- B-Nb-In glass (33 at.% Nb and 33 at.% In, balance B, 2.035 g/cm3): ML-r2SCAN+rVV10 (remark: a learned potential made the glass) modulus of elasticity 107 GPa
- amorphous ITZO (Sn:Zn:In = 63:20:17): ML-r2SCAN+rVV10 (remark: a learned potential made the glass) modulus of elasticity 120 GPa